| crystal | space group | case | functional | remark | (0/-) charge transition level above the VBM [eV] |
|---|---|---|---|---|---|
| LaMnInS3 | Pnma | Lu_Mn | ML-r2SCAN with HSE06 band edges | further charges may be stable | 1.8 |
| barium hexafluoroantimonate (BaSb2F12) | P-1 | Pd_F | ML-HSE06 | further charges may be stable | 5.9 |